Machine-learning estimates:

A neutral zinc vacancy in orthorhombic zinc molybdate (ZnMoO4) in Cmmm, orthorhombic (Zn-rich regime) was studied in ML-r2SCAN+U, where its ΔEf equals 5.48 eV.

Within ML-r2SCAN+rVV10, triclinic H16C18Se3S2O in P-1, triclinic is found to have a mh of 5.0 m0.

Within ML-r2SCAN with HSE06 band edges, vanadium incorporated on the yttrium sublattice in monoclinic Cs3 O8 P2 Y1 in P2_1, monoclinic (remark: further charges may be stable) is found to have a (0/-1) charge transition level above the VBM of 4.44 eV.

The (111) facet of orthorhombic Bi1 Br2 C1 K1 O3 in Fddd, orthorhombic was studied in ML-DFT-r2SCAN, where its specific surface energy equals 0.18 J/m^2.

Within ML-DFT-r2SCAN, SrRuO2Br in Cmcm is found to have a static relative permittivity of 9.6.

Within ML-DFT-r2SCAN, an isolated Zn solute atom in silver (Ag) is found to have a solution energy relative to the elemental solute of -0.06 eV.

Within ML-DFT-r2SCAN, orthorhombic O5 Sm2 Sn1 in Pnma, orthorhombic is found to have a bulk modulus K of 151 GPa.

Bromine incorporated on the tin sublattice in tetragonal Ag2 Cd1 S4 Sn1 in I-42m, tetragonal was studied in ML-DFT-HSE06 (remark: further charges may be stable), where its (+1/0) charge transition level above the VBM equals 0.88 eV.

Ac9GdMo3O24 in C2/m was studied in ML-DFT-HSE06, where its ε∞ equals 4.30.

hexagonal N2 Si1 Y3 in P6_3/mmc, hexagonal was studied in ML-DFT-r2SCAN, where its ħω_p equals 3.40 eV.

Within ML-DFT-r2SCAN, a dilute V solute in Ir in Fm-3m is found to have a solution energy relative to the elemental solute of -2.01 eV.

The (111) facet of cubic Ca7 La1 in Fm-3m, cubic was studied in ML-DFT-r2SCAN, where its electron work function equals 3.04 eV.

The (100) facet of cubic Mg1 Se4 Zn3 in P-43m, cubic was studied in ML-DFT-r2SCAN, where its specific surface energy equals 0.56 J/m^2.

Within ML-r2SCAN+rVV10, the (0001) facet of hexagonal F1 Gd1 H1 in P6_3mc, hexagonal is found to have a specific surface energy of 0.57 J/m^2.

Within ML-r2SCAN, without spin-orbit coupling, over all directions, tetragonal Ga1 Rb1 S2 in I-42d, tetragonal is found to have an electron effective mass of 0.31 m0.

Within ML-r2SCAN+rVV10, tetragonal Al1 Ba2 Pd2 in P4/mbm, tetragonal is found to have a bulk modulus K of 44.6 GPa.